According to ML-r2SCAN meta-GGA, lanthanum indium nitride (La9In3N2) in #164 has a K0 of 52 GPa.
According to ML-r2SCAN meta-GGA, lanthanum magnesium indium silicide (La8Mg7InSi8) in #6 has a K0 of 60 GPa.
At the ML-r2SCAN+rVV10 level, Cu6RhC5N2 in #9 shows a K0 of 128 GPa.
At the ML-r2SCAN meta-GGA level, Gd6NbGa2H2N in #143 shows a K0 of 71 GPa.
At the ML-r2SCAN meta-GGA level, vanadium beryllium nitride (V2BeN2) in #194 shows a K0 of 271 GPa.
At the ML-r2SCAN+U level, barium calcium nickel fluoride (Ba7CaNi8F32) in #1 shows a K0 of 65 GPa.
At the ML-r2SCAN meta-GGA level, iron silicide (Fe3Si5) in #118 shows a K0 of 198 GPa.
At the ML-DFT (PBEsol) level, lanthanum iridium platinum silicide (LaIrPtSi2) in #129 shows a K0 of 170 GPa.
According to ML-r2SCAN+U, Ir2Mn3W(PO4)6 in P1 has a K0 of 113 GPa.
According to ML-r2SCAN meta-GGA, Sr3La6Ti3Al6Ge2O31 in #194 has a K0 of 176 GPa.
At the ML-r2SCAN meta-GGA level, V6WPt intermetallic in #65 shows a K0 of 231 GPa.
According to ML-r2SCAN meta-GGA, Nb2ZnAg2Ir in I4/m has a K0 of 159 GPa.
According to ML-r2SCAN meta-GGA, Fe3Al5 in P4/mmm has a K0 of 128 GPa.
According to ML-r2SCAN meta-GGA, Ta3Ti2Zn2Pt4 intermetallic in #129 has a K0 of 198 GPa.
At the ML-r2SCAN meta-GGA level, NaCs6In7S14 in R-3 shows a K0 of 26 GPa.
At the ML-r2SCAN meta-GGA level, Sr2MgSn2Pd intermetallic in #12 shows a K0 of 45 GPa.
At the ML-r2SCAN meta-GGA level, Mn3Ir4Al intermetallic in #47 shows a K0 of 228 GPa.
At the ML-r2SCAN meta-GGA level, cobalt nickel germanide (Co3NiGe4) in #166 shows a K0 of 163 GPa.
At the ML-r2SCAN meta-GGA level, Zr6Zn4Ag2Rh3 intermetallic in #148 shows a K0 of 132 GPa.
At the ML-r2SCAN+rVV10 level, MnP in P-62m shows a K0 of 102 GPa.
At the ML-r2SCAN meta-GGA level, HgInAlSe2S2 in #5 shows a K0 of 34 GPa.
At the ML-r2SCAN meta-GGA level, Y2SbAs in #166 shows a K0 of 72 GPa.
According to ML-r2SCAN meta-GGA, Co3Ni4Ge13As in #146 has a K0 of 127 GPa.
According to ML-r2SCAN+rVV10, Si24H20N6O2 in #9 has a K0 of 23 GPa.